compound; space group; functional; density [g/cm³]
Li2Cu2VSe4; P42/mcm; ML-r2SCAN+rVV10; 4.46
BaCa2OsS6(S2); Pnn2; ML-r2SCAN meta-GGA; 3.88